Output of a DFT surrogate for real and hypothetical materials (not calculations)

ML-r²SCAN gives Nb4Mg3Pd [P4/mmm] a bulk modulus of 103 GPa.
ML-r²SCAN predicts that Ca$_5$Ru$_3$Zn$_2$ [I2$_1$3] has a bulk modulus of 55 GPa.